Estimated by a model fitted to DFT

monoclinic ZrO2 [P21/c], complex of lanthanum substituting for zirconium and substitutional zinc on the zirconium sublattice | surrogate HSE06 (remark: shallow levels aren't counted) | (-1/-3) level measured from the valence band maximum 1.81 eV
rhombohedral LaAlO3, Ge on La's site next to S on O's site | surrogate HSE06 | binding energy (positive if they attract) (between neutral defects) 1.03 eV